crystal & symmetry & method & direct-transition absorption onset at α = 10 × 10⁴ cm⁻¹ [eV] \\
\hline
InCeLi₂Cl₈ & C2/m & ML-r2SCAN+U shifted to the HSE06 gap & 6.7 \\
Cs₂SnP₂ & Ibam & ML-r2SCAN+rVV10 shifted to the HSE06 gap & 2.8 \\
AgTi₃V₂(PO₄)₆ & P1 & ML-r2SCAN+U shifted to the HSE06 gap & 1.5 \\
Si₄H₄ClCuN₂S & P-1 & ML-r2SCAN+rVV10 shifted to the HSE06 gap & 4.4 \\
RbGdP₄O₁₂ & P2/m & ML-r2SCAN shifted to the HSE06 gap & 8.9 \\
Cs₂NaGaP₂ & Ibam & ML-r2SCAN shifted to the HSE06 gap + SOC & 2.6 \\
Na₂CeSe₃ & C2/m & ML-r2SCAN+rVV10 shifted to the HSE06 gap & 2.2 \\
HfO(CO3) & P63/mmc & ML-r2SCAN shifted to the HSE06 gap & 6.9 \\
C₁₆F₁₈ClN₃O & P-1 & ML-r2SCAN+rVV10 shifted to the HSE06 gap & 4.2 \\
Sr₂NBr & R-3m & ML-r2SCAN shifted to the HSE06 gap & 3.5 \\
RhF2Cl & Fddd & ML-r2SCAN+rVV10 shifted to the HSE06 gap & 3.5 \\
Ag2CuAsCl6 & Fm-3m & ML-r2SCAN+rVV10 shifted to the HSE06 gap & 3.0 \\
Mn₅Hf₃O₁₂ & I4₁/a & ML-r2SCAN+U shifted to the HSE06 gap & 2.5 \\
FrLiPaCl₆ & Pnma & ML-r2SCAN+rVV10 shifted to the HSE06 gap & 6.7 \\
CuRuF₆ & C2/m & ML-r2SCAN+rVV10 shifted to the HSE06 gap & 2.7 \\
InGa4P5 & Imm2 & ML-r2SCAN+rVV10 shifted to the HSE06 gap & 3.2 \\
Fr2CsAlCl6 & Fm-3m & ML-r2SCAN+rVV10 shifted to the HSE06 gap & 7.2 \\
La₃SmAl₂O₉ & P-3m1 & ML-r2SCAN shifted to the HSE06 gap & 5.9 \\
LiInGeO4 & Pnma & ML-r2SCAN shifted to the HSE06 gap & 5.4 \\
V(NH3)3F5 & I4/m & ML-r2SCAN+rVV10 shifted to the HSE06 gap & 6.7 \\
Zn2RhIr3S8 & P-43m & ML-r2SCAN+rVV10 shifted to the HSE06 gap & 2.3 \\
MnAs4S7 & C2/m & ML-r2SCAN+rVV10 shifted to the HSE06 gap & 1.7 \\
K₇Li₆La₂AsN₈ & P4mm & ML-r2SCAN shifted to the HSE06 gap & 3.1 \\
Zn₃PI₂Br & Pm & ML-r2SCAN+rVV10 shifted to the HSE06 gap & 4.1 \\